Within ML-PBEsol, lithium iron nitride (Li6FeN4) (Cc) is found to have a G of 52 GPa.
Within ML-r2SCAN, Hf3Mg3Zn15Ir intermetallic (P-3m1) is found to have a plasma energy of 3.4 eV.
amorphous Al41Si34Ta25 oxide was studied in ML-r2SCAN (remark: a learned potential made the glass), where its total dielectric constant (electronic + ionic) equals 8.
A neutral O vacancy in PbTi2GeO6 (R3) (O-rich) was studied in ML-r2SCAN, where its defect formation enthalpy ΔH_f equals 5.0 eV.
aluminum containing dissolved chlorine at 650 kelvin was studied in ML-r2SCAN, where its Gibbs energy of GB segregation equals -1.4 eV.
amorphous Hf80Te20 oxide was studied in ML-r2SCAN (remark: a learned potential made the glass), where its total dielectric constant (electronic + ionic) equals 18.
platinum(111) in contact with calcium fluoride (110) (fluorite type) was studied in ML-r2SCAN+rVV10 with HSE06 band edges, where its Schottky barrier height for electrons equals 5.6 eV.
Within ML-r2SCAN, the (11-20) surface of Sc4MgB4ON2 (P3m1) is found to have a work function φ of 3.3 eV.
Rb2Ti(IO3)6 (R-3) was studied in ML-r2SCAN, where its average electron effective mass equals 5 m0.
Within ML-r2SCAN+rVV10 with HSE06 band edges, iridium(111) (Fm-3m) on an AlGaN2(010) (Pmc21) [wurtzite (10-10)] substrate (remark: this method failed a lab check) is found to have a Schottky barrier height for electrons of 2.3 eV.
Within ML-r2SCAN, Se at infinite dilution in Sn (I41/amd) is found to have an impurity solution energy relative to its pure element of -0.2 eV.
A pair of Mo_K and K_Mo antisite defects in KMo5Se2S8 (P-1) (charge: 0) was studied in ML-r2SCAN+rVV10, where its E_f (close antisite pair) equals 5.4 eV.
monolayer ZrS3 on TiTe2 was studied in ML-r2SCAN+rVV10, where its W_ad (unrelaxed) equals 0.3 J/m².
Within ML-r2SCAN, an amorphous SiO2/HfO2 stack with an oxide layer whose cations are 50% radium and 50% europium (remark: a learned potential made the glass; this method failed a lab check; the HfO2 is largely crystalline) is found to have a threshold-voltage change (ΔV_TH) of -0.86 V.
cadmium thallium bismuth phosphide (Cd4TlBiP4) (P2/m) was studied in ML-r2SCAN+rVV10, where its G equals 24 GPa.
Cu2TiF8 (P-3m1) was studied in ML-HSE06, where its predicted energy gap equals 4.5 eV.
Within ML-r2SCAN+rVV10, amorphous silicon aluminum strontium oxide (Al/(Si+Al+Sr) = 0.44, Sr/(Si+Al+Sr) = 0.11) (remark: a learned potential made the glass) is found to have a gravimetric density of 2.8 g/cm^3.
Within ML-r2SCAN with HSE06's shift, amorphous tellurium titanium bismuth oxide (Ti/(Te+Ti+Bi) = 0.43, Bi/(Te+Ti+Bi) = 0.13) (remark: a learned potential made the glass; this method failed a lab check) is found to have a predicted E_g (Tauc) of 3.6 eV.
Within ML-r2SCAN, NaSbS2 (0001) (R-3) is found to have an E_surf of 0.2 J/m².
Fm-3m HfN(100) on C2/c Ba2ZnO3(001) was studied in ML-r2SCAN+rVV10 with HSE06 band edges (remark: this method failed a lab check), where its Schottky barrier height for electrons equals 0.3 eV.
amorphous Ge18Sb17Si15Te40Se10 was studied in an ML model of a learned potential, where its specific mass equals 4.9 g/cm^3.
nickel manganese oxide (NiMn4O8) (C2/m) (300 K) was studied in ML-r2SCAN+U, where its isotopically pure κ_ph equals 14 W/m·K.
A selenium monovacancy in manganese scandium selenide (MnSc2Se4) (C2/m) was studied in ML-r2SCAN+rVV10 with HSE06 band edges (remark: further charges may be stable), where its trap level E_t − E_v (0/1−) equals 1.7 eV.
Within ML-r2SCAN, a Hf2Cu/aluminum phosphide (110) stack is found to have an interfacial energy σ of 0.2 J/m².
Pm-3m VTc(110) on Pnma Sb2Se3(101) was studied in ML-r2SCAN+rVV10 with HSE06 band edges (remark: this method failed a lab check), where its Schottky barrier height for electrons equals 0.8 eV.
a-Ba-Te-Se (41 at.% Te and 16 at.% Se, balance Ba) was studied in ML-r2SCAN with HSE06's shift (remark: a learned potential made the glass; this method failed a lab check), where its predicted E_g (Tauc) equals 2.1 eV.
Within ML-r2SCAN, Al3Zn4In8Ag5Bi10 (P4/mmm) is found to have a plasma energy of 4.4 eV.
Within ML-r2SCAN, TlCaZrTaO6 (001) (Aem2) is found to have an E_surf of 0.4 J/m².
Within ML-r2SCAN, bismuth gallium oxide (BiGaO3) (R3c) is found to have an ε_s of 41.
Within ML-r2SCAN+rVV10 with HSE06 band edges, molybdenum disilicide (001) (I4/mmm) on a lanthanum copper oxyselenide (102) (P4/nmm) substrate (remark: this method failed a lab check) is found to have a Schottky barrier height for electrons of 1.6 eV.
The (20-23) surface of Y5B (P63/mmc) was studied in ML-RPBE, where its Cl adsorption energy (RPBE) equals -3.2 eV.
Within ML-r2SCAN+rVV10, the (010) surface of Ac2MgZrS6 (P21/c) is found to have an E_surf of 0.9 J/m².